Within ML-HSE06 with spin–orbit coupling, Hg0.25Zn0.5625Cd0.1875Se0.4375Te0.5625/In0.5Al0.5As0.4375Sb0.5625 on GaSb(001) (remark: this method failed a lab check) is found to have a conduction band offset E$_c$(In$_{0.5}$Al$_{0.5}$As$_{0.4375}$Sb$_{0.5625}$) − E$_c$(Hg$_{0.25}$Zn$_{0.5625}$Cd$_{0.1875}$Se$_{0.4375}$Te$_{0.5625}$) of 0.4 eV.
GaAs0.9375P0.0625/Al0.75Ga0.25As on GaAs(001) was studied in ML-HSE06 with spin–orbit coupling (remark: this method failed a lab check), where its conduction band offset E$_c$(Al$_{0.75}$Ga$_{0.25}$As) − E$_c$(GaAs$_{0.9375}$P$_{0.0625}$) equals 0.2 eV.
GaSb/In$_{0.4375}$Al$_{0.125}$Ga$_{0.4375}$As on GaSb(001) was studied in ML-HSE06 with spin–orbit coupling (remark: this method failed a lab check), where its conduction band offset E$_c$(In$_{0.4375}$Al$_{0.125}$Ga$_{0.4375}$As) − E$_c$(GaSb) equals -0.7 eV.
Within ML-HSE06 with spin–orbit coupling, In$_{0.125}$Al$_{0.875}$As$_{0.25}$Sb$_{0.75}$/GaSb on GaSb(001) (remark: this method failed a lab check) is found to have a conduction band offset E$_c$(GaSb) − E$_c$(In$_{0.125}$Al$_{0.875}$As$_{0.25}$Sb$_{0.75}$) of -0.4 eV.
Within ML-HSE06 with spin–orbit coupling, GaSb$_{0.25}$As$_{0.75}$/GaSb$_{0.1875}$As$_{0.8125}$ on GaAs(110) (remark: this method failed a lab check) is found to have a conduction band offset E$_c$(GaAs$_{0.8125}$Sb$_{0.1875}$) − E$_c$(GaAs$_{0.75}$Sb$_{0.25}$) of 0.0 eV.
Al$_{0.8125}$In$_{0.1875}$As/AlAs on GaSb(001) was studied in ML-HSE06 with spin–orbit coupling (remark: this method failed a lab check), where its conduction band offset E$_c$(AlAs) − E$_c$(In$_{0.1875}$Al$_{0.8125}$As) equals -0.1 eV.
Within ML-HSE06 with spin–orbit coupling, Sn$_{0.125}$Ge$_{0.875}$/GaSb$_{0.6875}$P$_{0.3125}$ on Sn(001) (remark: this method failed a lab check) is found to have a conduction band offset E$_c$(GaP$_{0.3125}$Sb$_{0.6875}$) − E$_c$(Ge$_{0.875}$Sn$_{0.125}$) of 0.6 eV.
Si/Ge$_{0.78125}$Si$_{0.21875}$ on Si$_{0.5}$Ge$_{0.5}$(001) was studied in ML-HSE06 with spin–orbit coupling (remark: this method failed a lab check), where its conduction band offset E$_c$(Si$_{0.21875}$Ge$_{0.78125}$) − E$_c$(Si) equals 0.6 eV.
Zn$_{0.75}$Mg$_{0.25}$O/Al$_{0.75}$In$_{0.25}$N on In$_{0.125}$Ga$_{0.875}$N(0001) was studied in ML-HSE06 with spin–orbit coupling (remark: this method failed a lab check), where its conduction band offset E$_c$(In$_{0.25}$Al$_{0.75}$N) − E$_c$(Mg$_{0.25}$Zn$_{0.75}$O) equals 0.1 eV.
Within ML-HSE06 with spin–orbit coupling, Ga$_{0.4375}$In$_{0.5625}$As/AlAs on InAs(110) (remark: this method failed a lab check) is found to have a conduction band offset E$_c$(AlAs) − E$_c$(In$_{0.5625}$Ga$_{0.4375}$As) of 0.9 eV.
Within ML-HSE06 with spin–orbit coupling, Al$_{0.75}$Ga$_{0.25}$N/In$_{0.25}$Al$_{0.3125}$Ga$_{0.4375}$N on GaN(0001) (remark: this method failed a lab check) is found to have a conduction band offset E$_c$(In$_{0.25}$Al$_{0.3125}$Ga$_{0.4375}$N) − E$_c$(Ga$_{0.25}$Al$_{0.75}$N) of -1.2 eV.
Within ML-HSE06 with spin–orbit coupling, GaAs/Ga$_{0.4375}$Al$_{0.5625}$As on Si(001) (remark: this method failed a lab check) is found to have a conduction band offset E$_c$(Al$_{0.5625}$Ga$_{0.4375}$As) − E$_c$(GaAs) of 0.0 eV.